Estimated by a model fitted to DFT

With ML-HSE06, we obtain for the $\mathrm{Ag_{Si}}$-$\mathrm{O_{N}}$ associate in beta-Si$_{3}$N$_{4}$ (remark: shallow levels aren't counted) a transition level below conduction band (-1/-2) of 3.63 eV.